# Predictions of a model fitted to DFT for known or invented materials

Within ML-r²SCAN+rVV10, PbLa4SnS8 (P-1) is found to have a mean lattice thermal conductivity with one isotope of each element at 300 K by the Boltzmann equation in r2SCAN of 1.03 W/(m K). Within ML-r²SCAN+rVV10, Mn₂Be₃Zn₃Se₈ (Pmna, no. 53) (at a temperature of 300 K) is found to have an isotopically pure lattice thermal conductivity of 9.3 W/(m K).